Estimates, from a fitted model

Columns: ML-estimated characteristic Debye temperature [K]; ML-estimated elastic modulus E [GPa]
Sr3CoTeO6 | 345, 100
Fe0.6Mg0.38Mn0.018Cr0.002CO3 | 569, 130
Ba0.72Ca0.28Pb3 intermetallic | 129, 45
Sr2PrTaO6 (strontium praseodymium tantalum oxide) | 394, 160
CaAs2FeCr | 265, 90
Ti4Pd2O (titanium palladium oxide) (Fd-3m, #227) | 313, 170
Rb3Cd2Br7 (rubidium cadmium bromide) | 143, 21
MgGd5Pb3 | 181, 73
F2H3HoN10 | 314, 36
AlGaCuTe3 (aluminum gallium copper telluride) | 227, 59
K2V3As3 (potassium vanadium arsenide) | 245, 62
Zn2Ag3AsSe6 | 196, 46
Ta3B (tantalum boride) | 374, 370
NaCu(SeO4)F | 357, 67
ErGe0.612Sn0.068Si3.13 | 388, 120
Pb0.71Sn0.29Te (lead tin telluride) | 177, 61
KTi2O4 | 533, 150
CoAu2 intermetallic | 214, 120
NiO4SrTi | 489, 180
Br4CrO10 (P21/m, #11) | 214, 31
Mn3Ni4Ge4 (manganese nickel germanide) | 358, 150
Al3Sn intermetallic | 299, 65
Ge4Pd2O | 232, 90
Ca0.5Sr0.5Pd3P (calcium strontium palladium phosphide) | 225, 120
ReI4 (rhenium iodide) | 107, 20
BaCoOsAs2 (barium cobalt osmium arsenide) | 260, 110
NbRh2 intermetallic | 393, 300
Pt4ReSi3 | 242, 180
In4Ga3Se4 | 203, 49
NdAs12Ru4 | 352, 180
Zr2Cs2O7 (zirconium cesium oxide) | 295, 69
AgCuHgSiTe4 | 172, 47